# Properties predicted by machine learning for possibly hypothetical materials (not calculations)

N7H12ClO6P (P-1) | ML-HSE | estimated band gap: 5.24 eV
Mg8Be16Sn3Te30 (P-1) | ML-HSE | estimated band gap: 1.08 eV
Co13Gd3O23 (P3m1) | ML-HSE | estimated band gap: 2.24 eV
MgSr₄TeO₈ (Cmmm, No. 65) | ML-HSE | estimated band gap: 4.57 eV
Ac₃H₁₂Ir₂Rh (C2/c, No. 15) | ML-GW (G₀W₀@r2SCAN) | estimated band gap: 1.62 eV
InGdCl₆ (C2, No. 5) | ML-HSE | estimated band gap: 5.10 eV
Sn₁₅MoSb₃₁Si₁₆N (P1, No. 1) | ML-HSE | estimated band gap: 0.22 eV
Fe₈ScGdLa₆O₂₄ (Pm, No. 6) | ML-HSE | estimated band gap: 3.50 eV
Li4HgSb2 (Cc) | ML-G0W0 with spin-orbit coupling | estimated band gap: 0.89 eV
Mg3CdTe4 (Pmn21) | ML-HSE | estimated band gap: 2.92 eV
NbAgCs₂Se₄ (Fddd, No. 70) | ML-HSE | estimated band gap: 2.71 eV
Mn2InUO6 (R3) | ML-HSE | estimated band gap: 2.82 eV